Estimated by a model fitted to DFT

ML-estimated r²SCAN+rVV10 run on RuAl(110) on V2O5(001) (shcherbinaite structure) (remark: this method failed a lab check: a work of adhesion's change between two substrates) finished: reversible work per unit area to separate the interface into two free surfaces = 1.37 J/m2
ML-estimated r²SCAN+rVV10 run on P21/c Co2Al9 (001)/Fm-3m PbSe (100) stack (remark: this method failed a lab check: work of separation) finished: work per unit area to separate the interface into two free surfaces = 1.17 J/m2